Q: What does ML-r2SCAN+U give for the (0 0 1) facet of Ba₃Fe₂O₆ (space group No. 139) (from the bulk band edges)?
A: The ionization energy is 3.76 eV.

Q: What does ML-r2SCAN give for the (0 0 1) facet of C₁₈H₁₈N₂O (space group No. 2) (from the bulk band edges)?
A: The ionization energy is 5.11 eV.

Q: What does ML-r2SCAN+rVV10 give for the (2 0 1) facet of Ag₂GaSbS₄ (space group No. 5) (from the bulk band edges)?
A: The ionization energy is 5.65 eV.

Q: What does ML-r2SCAN give for the (21-31) facet of BaSr₃As₄S₉O₃ (space group No. 148) (from the bulk band edges)?
A: The ionization energy is 5.75 eV.

Q: What does ML-HSE06 give for the (1 0 -2) facet of Y₂OTe₂ (space group No. 14) (from the bulk band edges)?
A: The ionization energy is 5.27 eV.

Q: What does ML-HSE06 give for the (0001) facet of SrBiO₃ (space group No. 148) (from the bulk band edges)?
A: The ionization energy is 4.03 eV.

Q: What does ML-r2SCAN give for the (120) surface of TiO2 (space group Pbcn) (from the bulk band edges)?
A: The ionization energy is 7.64 eV.

Task: estimate the ML-r2SCAN+rVV10 result for the (01-15) facet of Sr₂HfSi₂O₈ (space group No. 166) (from the bulk band edges).
Answer: ionization energy 6.97 eV

Task: estimate the ML-r2SCAN result for the (10-10) facet of LiLaFe(CN)₆ (space group No. 163) (from the bulk band edges).
Answer: ionization energy 6.33 eV

Task: estimate the ML-r2SCAN result for the (2 1 0) facet of Ge₄Se₃S (space group No. 31) (from the bulk band edges).
Answer: ionization energy 4.81 eV

Q: What does ML-HSE06 give for the (120) surface of K2MgZnP2 (space group Ibam) (from the bulk band edges)?
A: The ionization energy is 3.50 eV.

Q: What does ML-r2SCAN+rVV10 give for the (1 2 1) facet of Na₃SnF₇ (space group No. 74) (from the bulk band edges)?
A: The ionization energy is 9.02 eV.

Q: What does ML-r2SCAN+rVV10 give for the (310) surface of RbAgO (space group I4/mmm) (from the bulk band edges)?
A: The ionization energy is 3.58 eV.

Q: What does ML-r2SCAN give for the (10-12) surface of SrBe2As2 (space group P-3m1) (from the bulk band edges)?
A: The ionization energy is 3.76 eV.

Task: estimate the ML-r2SCAN+U result for the (0 0 1) facet of BaW₂O₆ (space group No. 12) (from the bulk band edges).
Answer: ionization energy 2.27 eV

Q: What does ML-HSE06 give for the (1 0 0) facet of Ca₃MnFe₂O₈ (space group No. 4) (from the bulk band edges)?
A: The ionization energy is 6.73 eV.

Q: What does ML-HSE06 give for the (1 0 0) facet of FeNS (space group No. 14) (from the bulk band edges)?
A: The ionization energy is 5.80 eV.

Q: What does ML-r2SCAN+rVV10 give for the (20-1) surface of SnP2S6 (space group C2/m) (from the bulk band edges)?
A: The ionization energy is 6.37 eV.

Q: What does ML-r2SCAN give for the (01-12) facet of Sr₆Y₂S₃O₁₈ (space group No. 166) (from the bulk band edges)?
A: The ionization energy is 5.18 eV.

Q: What does ML-r2SCAN+rVV10 give for the (001) surface of TlPb2Cl5 (space group I4/mcm) (from the bulk band edges)?
A: The ionization energy is 6.40 eV.

Task: estimate the ML-r2SCAN+U result for the (1 0 0) facet of Na₃V₃O₈ (space group No. 15) (from the bulk band edges).
Answer: ionization energy 3.99 eV

Q: What does ML-r2SCAN give for the (1 1 0) facet of Mg₂V₂O₇ (space group No. 15) (from the bulk band edges)?
A: The ionization energy is 8.20 eV.

Task: estimate the ML-HSE06 result for the (1 0 2) facet of Zn₃BeTe₄ (space group No. 121) (from the bulk band edges).
Answer: ionization energy 5.63 eV

Q: What does ML-r2SCAN give for the (1 0 3) facet of Mg₇Be₁₆CdP₁₆ (space group No. 70) (from the bulk band edges)?
A: The ionization energy is 4.66 eV.